Compound & Functional & Remark & Material density [g/cm3] \\
\hline
amorphous Sn59Zn22N12In7 oxide & ML-r2SCAN+rVV10 & a learned potential made the glass & 6.22 \\
glassy 88.9SiO₂·5.8Li₂O·5.3CaO & ML-r2SCAN+rVV10 & a learned potential made the glass & 2.30 \\
glassy 72B₂O₃·28Na₂O & ML-r2SCAN+rVV10 & a learned potential made the glass & 2.15 \\
glassy Ti₄₇As₂₂Te₃₁ & ML-r2SCAN+rVV10 & a learned potential made the glass & 5.25 \\